Output of a DFT surrogate for materials that may not exist:

With ML-r2SCAN with hybrid band edges, after melting in r2SCAN, we obtain for a-Ca₀.₉B₀.₁O₁.₀₅ in contact with GaAs (remark: this method failed a lab check) a conduction-band edge of the insulator above that of the semiconductor of 1.58 eV.